All results below come from a machine-learned surrogate that estimates what the named method would give; none is a calculation or measurement. Some random noise has been added.

For the Mn-on-Si substitution and Zn on the Ge sublattice side by side in SiGe (F-43m), the binding energy (energy released when two neutral defects form a neutral pair) expected from ML-HSE06 is about 0.5 eV.
This section concerns one F atom in place of a host Se atom adjacent to substitutional N on the Se site in monolayer WSe2, whose neutral complex binding energy in ML-HSE06 is 2.18 eV.
The dopant segregation energy (positive if the dopant prefers the semiconductor interior to every interface site) obtained with ML-r2SCAN for interstitial vanadium at the interface of Si(111) with an overlayer of Rh2Si (Co2Si type) (remark: an idealized interface) is -2.31 eV.
For Si containing a single W atom replacing Si and an interstitial Mn atom as nearest neighbours, the association energy (energy released on pairing, with all species neutral) at the ML-HSE06 level of theory is about 2.1 eV.
The value we adopt for the ML-HSE06 incremental interstitial binding energy of the Ru_i defect attached to a vacant site bordered by two P in substitutional positions in germanium (remark: all defects neutral) is about 4.1 eV.
For Pd(111) deposited over B impurities at 2.4e14 cm⁻² on ζ-Fe2N-type Mo2C(101) (remark: this method has passed no lab check, and failed one on pairs that react), the separation energy per unit area (after relaxation, impurity kept on the side that minimizes the energy) at the ML-r2SCAN+rVV10 level of theory is 3.9 J/m².
For the LaTe (relaxed from COD 4344351)/SiGe(001) interface with the Zr interstitial (remark: an idealized interface), ML-r2SCAN gives the segregation energy (energy change on moving the dopant from inside the semiconductor to its most stable interface site) as about -1.76 eV.
With ML-r2SCAN, the bulk-to-interface segregation energy for Ag at an interstitial site at the plane of contact between TiNi2Ga and Ge(110) (remark: an idealized interface) is about -1.3 eV.
Our ML-r2SCAN estimate of the dopant segregation energy (best interface site relative to the semiconductor interior, negative if the interface is preferred) for the Ni3Si/Ge(110) heterointerface hosting the F interstitial (remark: an idealized interface) is -0.74 eV.
As for a single As atom replacing O with one Cu atom in place of a host Hf atom as its nearest neighbour in monoclinic HfO2, the complex binding energy (sum of the two neutral formation energies minus that of the neutral pair) with ML-HSE06 comes out at about 3.9 eV.
